These calculated values have been blurred a little, so none is exact

monoclinic HfO2, Lu replacing a Hf atom beside F replacing an O atom / approximate HSE06 / binding energy (positive if they attract) (F_O(+1) + Lu_Hf(-1) → F_O–Lu_Hf(0)): 0.26 eV